All values below are estimates from a machine-learned model of what the named method would give, not calculations or measurements. Some random noise has been added.

Checked the ML-estimated HSE06 pair stabilization energy (energy saved by combining two neutral defects into a neutral complex) for a complex of Se on the As sublattice and Nb occupying one B site at nearest-neighbour separation in BAs (F-43m) and got about 1.6 eV.
At the ML-estimated r2SCAN level, the work of separation after relaxation for Fe(110) on Hf-ended orthorhombic perovskite-type SrHfO3(010) with an amount of S equivalent to 0.38 ML between them (remark: not checked against measurements) is 0.51 J/m².
The short answer is that the ML-estimated r2SCAN segregation energy (dopant energy at the best interface site minus that inside the semiconductor) for an interstitial Fe atom in the interfacial region of Tl/Ge(111) (remark: an idealized interface) is -1.2 eV.
If you need the segregation energy (negative when the best interface site is more stable than a site inside the semiconductor) for an interface between Nb3Rh and Si(001) containing Li at an interstitial site (remark: an idealized interface), ML-estimated r2SCAN gives -0.6 eV.
With ML-estimated HSE06, the neutral-pair binding energy (positive when the pair is more stable than its separate neutral parts) for the Hf_i defect directly beside one Ti atom in an interstitial position in zinc-blende GaP is 0.95 eV.
The ML-estimated r2SCAN number for the relaxed separation work (lower of the values for leaving the impurity on the film or on the substrate) of CuPd(110) on rock salt-type VN(001) with 6.6 atoms/nm² of O between them (remark: not checked against measurements) is 0.7 J/m².
Based on ML-estimated r2SCAN+rVV10, the relaxed work of separation (impurity left on the energetically preferred surface) for the Ni(111)-on-ZrO2(001) (baddeleyite structure) interface carrying C at 9.9 atoms per nm² (remark: this method failed a lab check: a work of adhesion's change between two substrates) is estimated at 1.0 J/m².
For the Ni(001)/baddeleyite-type HfO2(001) junction incorporating 0.56 ML of Mg (remark: this method failed a lab check: a work of adhesion's change between two substrates), the relaxed separation work at the ML-estimated r2SCAN+rVV10 level of theory is 1.8 J/m².
What does ML-estimated HSE06 give for the pairwise binding energy of α-quartz SiO2 with substitutional Ga on the Si site sitting right next to the C interstitial (remark: all defects neutral)? 2.2 eV.
With ML-estimated r2SCAN, the film-substrate work of separation (including relaxation, with the impurity remaining on the surface where it is more stable) for K(110) on calcium hexaboride-type LaB6(111) with H at a dose of 1.3e15 cm^-2 where the two meet (remark: not checked against measurements) is 0.8 J/m2.
If you need the relaxed work of separation (impurity left on the energetically preferred surface) for Ir(111)/baddeleyite-type HfO2(111) with 9.2 C atoms per square nanometre between film and substrate (remark: this method failed a lab check: a work of adhesion's change between two substrates), ML-estimated r2SCAN+rVV10 gives 1.19 J/m².
For F at an interstitial site added to the vacancy-centred Bi4V cluster in germanium, we find the ML-estimated HSE06 neutral-interstitial binding energy to be about 0.9 eV.
Note on a single Al atom replacing B in the first coordination shell of a single vanadium atom replacing B in bulk hexagonal BN: neutral-pair binding energy (positive when the pair is more stable than its separate neutral parts) with ML-estimated HSE06 is about 1.3 eV.
System: the Ca-on-Si substitution directly beside interstitial N in silicon (remark: all defects neutral); functional: ML-estimated HSE06; pairwise binding energy: 2.6 eV.
